However they are worded, all statements below give machine-learned estimates of the named method's results, not calculations or measurements. Some random noise has been added.

The estimated HSE06 data give the incremental binding energy (separate cluster and interstitial minus the combined complex, all neutral) for the complex formed when vanadium at an interstitial site joins a vacancy with three In on neighbouring lattice sites in germanium as 2.23 eV.
For La at a site normally held by Ge adjacent to an interstitial Mn atom in SiGe (F-43m), the neutral binding energy (referenced to the two isolated neutral defects, positive if pairing is favoured) at the estimated HSE06 level of theory is 2.1 eV.
Checked the estimated HSE06 pairing energy (isolated neutral defects minus neutral pair, positive if bound) for Sn substituting for Y in the first coordination shell of the Ag_i defect in bixbyite Y2O3 and got 0.5 eV.
With estimated HSE06, the stepwise interstitial binding energy for a complex of one vacancy and one Sb on adjoining lattice sites in Ge (Fd-3m) with interstitial F attached (remark: all defects neutral) is 1.33 eV.
For the segregation energy per atom (most stable interface position minus a position inside the semiconductor) of the Sn-on-Si substitution located at the SiGe(001)/amorphous Ti0.8B0.2O1.63N0.18 boundary (remark: an idealized interface; a learned potential made the glass), estimated r2SCAN yields 0.6 eV.
For one Te atom in place of a host Se atom directly beside Ba substituting for W in bulk 2H-WSe2, the neutral complex binding energy at the estimated HSE06 level of theory is about 0.3 eV.
The estimated r2SCAN number for the segregation energy of S on the Si sublattice at the boundary between Si(110) and a film of CaSi (remark: an idealized interface) is about -2.8 eV.
For the relaxed interfacial work of separation for a layer of Mo(110) on a substrate of Pd-ended delafossite-type PdCoO2(0001) with Mg at 7.3 atoms per nm² sandwiched between them (remark: this method has passed no lab check, and failed one on pairs that react), the estimated r2SCAN+rVV10 value is 2.6 J/m².
Based on estimated HSE06, the binding energy (energy released when two neutral defects form a neutral pair) for S occupying one O site in the first coordination shell of the C interstitial in rutile TiO2 is estimated at 0.4 eV.
Evaluating the pair binding energy (energy of the isolated neutral defects minus that of the neutral pair) for substitutional Bi in the first coordination shell of an interstitial Zr atom in diamond with estimated HSE06 gives 1.82 eV.
Turning to an extra Na atom between lattice sites at the V3Ge/Si(111) interface (remark: an idealized interface), the estimated r2SCAN bulk-to-interface segregation energy amounts to about -1.21 eV.
According to estimated r2SCAN, the energy of segregation (dopant at the optimal interface site minus dopant in the semiconductor) for one Ga atom in place of a host Ge atom at the buried interface of V3Ge (relaxed from COD 1538974)-covered Ge(110) (remark: an idealized interface) equals about -0.6 eV.
For a substitutional C atom sitting between the amorphous Y0.8Al0.2O1.5 film and the Si(001) surface (remark: an idealized interface; a learned potential made the glass), estimated r2SCAN gives the interfacial segregation energy as -1.0 eV.
Here the work of separation after relaxation for Sn(100) in contact with W-ended WC(0001) (tungsten carbide structure) across an interface containing an amount of Mg equivalent to 1 ML (remark: this method has passed no lab check, and failed one on pairs that react) is given by estimated r2SCAN+rVV10 as 2.0 J/m².
For a substitutional S atom where Sr meets SiGe(001) (remark: an idealized interface), the segregation energy (final minus initial energy as the dopant leaves the semiconductor interior for the best interface site) at the estimated r2SCAN level of theory is -4.6 eV.
Applied to the Cd(0001)/B-ended ZrB2(0001) (aluminium diboride structure) interface with 3.8 atoms of N per square nanometre (remark: this method has passed no lab check, and failed one on pairs that react), estimated r2SCAN+rVV10 gives the work of separation (relaxed separated slabs minus the joined interface, per unit area, with the impurity on its preferred side) as 1.2 J/m2.
